Machine-learning estimates, not calculations

Compound  Symmetry  System  Theory  Remark  Result
beta-Ga2O3  C2/m, #12  Ga_{O}–La_{Ga} pair  surrogate HSE06  shallow levels aren't counted  transition level above valence band (+5/+3) 1.59 eV
alpha-Al2O3  R-3c  Ca on Al's site next to interstitial Cl  ML-predicted HSE06  shallow levels aren't counted  transition level above valence band (0/-1) 3.66 eV
4H-CSi  P6_3mc, #186  Mg_{Si}–Ti_{C} pair  estimated HSE06  shallow levels aren't counted  transition level above valence band (+2/+1) 0.37 eV
monoclinic ZrO2  P21/c  Ga on Zr's site next to interstitial C  estimated HSE06  shallow levels aren't counted  transition level above valence band (0/-1) 3.44 eV
C-type O3Y2  -  As_{Y}–Si_{Y} pair  estimated HSE06  shallow levels aren't counted  transition level above valence band (+3/+1) 2.59 eV
wurtzite ZnO  P63mc  vacancy of O next to interstitial Mn  ML-predicted HSE06  shallow levels aren't counted  transition level above valence band (+3/+2) 0.76 eV
Ge  -  H_{i}–Ni_{i} pair  ML-estimated HSE06  shallow levels aren't counted  transition level above valence band (+1/-1) 0.32 eV
TeZn  -  Ga_{Te}–La_{Zn} pair  ML-predicted HSE06  shallow levels aren't counted  transition level above valence band (+1/0) 0.26 eV
h-BN  -  C_{N}–Se_{N} pair  ML-predicted HSE06  shallow levels aren't counted  transition level above valence band (+1/0) 1.32 eV
monoclinic ordered Hf0.5Zr0.5O2  Pc, #7  In_{Hf}–Si_{Hf} pair, ordered mixed crystal  estimated HSE06  shallow levels aren't counted  transition level above valence band (+1/0) 0.65 eV
β-Si3N4  P63/m  interstitial Na next to interstitial Na  surrogate HSE06  shallow levels aren't counted  transition level above valence band (0/-2) 5.55 eV
MgO  -  Sb_{Mg}–Co_{i} pair  ML-estimated HSE06  shallow levels aren't counted  transition level above valence band (0/-1) 5.63 eV
alpha-quartz O2Si  P3_221, #154  B_{Si}–Y_{Si} pair  ML-predicted HSE06  shallow levels aren't counted  transition level above valence band (-1/-2) 3.97 eV
GaN  -  Al_{Ga}–C_{i} pair  ML-estimated HSE06  shallow levels aren't counted  transition level above valence band (+1/0) 1.84 eV
rutile SnO2  P42/mnm  B on Sn's site next to Si on Sn's site  surrogate HSE06  shallow levels aren't counted  transition level above valence band (0/-1) 1.35 eV
hexagonal La2O3  P-3m1  F on O's site next to In on La's site  ML-predicted HSE06  shallow levels aren't counted  transition level above valence band (+1/-1) 4.49 eV
monoclinic HfO2  P2_1/c, #14  B_{Hf}–Ba_{Hf} pair  surrogate HSE06  shallow levels aren't counted  transition level above valence band (-1/-3) 2.29 eV
cubic O3Sc2  -  P_{O}–Cr_{i} pair  surrogate HSE06  shallow levels aren't counted  transition level above valence band (0/-1) 4.56 eV
Si  -  Al_{Si}–Cd_{Si} pair  estimated HSE06  shallow levels aren't counted  transition level above valence band (+1/0) 0.11 eV
argutite (GeO2)  -  Ag_{Ge}–Cd_{Ge} pair  surrogate HSE06  shallow levels aren't counted  transition level above valence band (-3/-4) 2.43 eV
tetragonal O4SiZr  I4_1/amd, #141  Ge_{Si}–Sr_{Zr} pair  surrogate HSE06  shallow levels aren't counted  transition level above valence band (0/-1) 1.08 eV
zinc-blende SiGe  F-43m  Be on Ge's site next to Mg on Si's site, an ordered alloy  ML-HSE06  shallow levels aren't counted  transition level above valence band (-1/-2) 0.26 eV
cubic C  Fd-3m, #227  P_{C}–H_{i} pair  ML-HSE06  shallow levels aren't counted  transition level above valence band (+1/0) 2.22 eV
tetragonal O3SrTi  -  I_{O}–Zr_{Sr} pair  ML-estimated HSE06  shallow levels aren't counted  transition level above valence band (+3/+1) 3.2 eV